ML-r2SCAN shifted to the HSE06 gap gives CaSbF$_{7}$ (P-1, No. 2) a zero-frequency electronic refractive index of 1.446.
ML-r2SCAN+rVV10 shifted to the HSE06 gap gives ScInSe$_{2}$ (R-3m, No. 166) a zero-frequency electronic refractive index of 3.16.
ML-r2SCAN+rVV10 shifted to the HSE06 gap predicts that RaSrAg$_{2}$P$_{2}$ (P-3m1, No. 164) has a zero-frequency electronic refractive index of 3.25.
ML-r2SCAN shifted to the HSE06 gap predicts that Ho$_{2}$TiO$_{5}$ (Cmcm, No. 63) has a zero-frequency electronic refractive index of 1.97.